Neither calculated nor measured, every value below is a machine-learned model's estimate of what the named method would find. Some random noise has been added.

The segregation energy (minimum dopant energy over interface sites minus its energy within the semiconductor) for a single Au interstitial at the junction of BaSi and Ge(111) (remark: an idealized interface), according to ML-predicted r²SCAN, is -2.7 eV.
Note that the ML-predicted r²SCAN dopant segregation energy (positive if the dopant prefers the semiconductor interior to every interface site) for a single Nb interstitial placed at the a-Hf$_{0.6}$Mg$_{0.4}$O$_{1.6}$-on-Si(001) interface (remark: an idealized interface; a learned potential made the glass) is 0.0 eV.
Turning to substitutional Be at the junction of a-Ga$_2$O$_3$ and Si(001) (remark: an idealized interface; a learned potential made the glass), the ML-predicted r²SCAN segregation energy (energy change on moving the dopant from inside the semiconductor to its most stable interface site) amounts to -1.3 eV.
In ML-predicted r²SCAN, the segregation energy (dopant energy at the best interface site minus that inside the semiconductor) associated with Co at an interstitial site at the boundary between Si(111) and a film of Al (remark: an idealized interface) is -2.11 eV.
For the bulk-to-interface transfer energy (dopant energy at the best interface site minus that in the semiconductor) of substitutional C on the Si site where Na (bcc) meets SiGe(110) (remark: an idealized interface), ML-predicted r²SCAN yields about -0.8 eV.
With exchange and correlation described by ML-predicted r²SCAN, the minimum segregation energy (interface minus semiconductor interior, at the most favourable site) for a single C atom replacing Ge at the interface of Ge(001) with an overlayer of Mo$_3$Ge (remark: an idealized interface) is -1.16 eV.
Note on the Na interstitial in the interfacial region of ZrNi$_2$Ga/Ge(110) (remark: an idealized interface): interfacial dopant segregation energy with ML-predicted r²SCAN is -0.8 eV.
For an interstitial Na atom at the boundary between SiGe(001) and a film of Ir$_2$Si (remark: an idealized interface), the bulk-to-interface segregation energy at the ML-predicted r²SCAN level of theory is -1.4 eV.
According to ML-predicted r²SCAN, the segregation energy per dopant atom for B at an interstitial site at the interface that Si(111) forms with Cu (remark: an idealized interface) equals -2.5 eV.
The value we adopt for the ML-predicted r²SCAN segregation energy (negative when the best interface site is more stable than a site inside the semiconductor) of one Se atom in place of a host Si atom at an interface site in the ZrSi$_2$/Si(110) stack (remark: an idealized interface) is about -1.99 eV.
Here the interfacial segregation energy (energy at the preferred interface site, taking the semiconductor interior as zero) for an extra Sc atom between lattice sites at the interface of Pd on Si(110) (remark: an idealized interface) is given by ML-predicted r²SCAN as -2.7 eV.
Turning to Ni$_2$Si on Ge(110) with a substitutional Zn atom at the interface (remark: an idealized interface), the ML-predicted r²SCAN segregation energy (best interface site versus semiconductor bulk, negative values favour pile-up) amounts to -0.98 eV.
With ML-predicted r²SCAN, the interface segregation energy (referenced to the dopant inside the semiconductor, negative if the best interface site attracts it) for an extra Ti atom between lattice sites at an interface site in the Hf (hcp)/Si(110) stack (remark: an idealized interface) is -2.3 eV.
For an extra vanadium atom between lattice sites at the interface of EuSi$_2$ (ThSi2 type) on SiGe(001) (remark: an idealized interface), the interfacial segregation energy (energy at the preferred interface site, taking the semiconductor interior as zero) at the ML-predicted r²SCAN level of theory is -2.8 eV.
In the case of Sn on a host lattice site at the junction of a-Zr$_{0.8}$Sc$_{0.2}$O$_{1.9}$ and Ge(001) (remark: an idealized interface; a learned potential made the glass), the dopant segregation energy (best interface site relative to the semiconductor interior, negative if the interface is preferred) from ML-predicted r²SCAN is -0.08 eV.
